Estimates from a network trained on simulations for possibly hypothetical materials.

ML-DFT-r2SCAN run on Zn2Ge2SbAs3 in C2 finished: mean electron mass = 0.054 m_e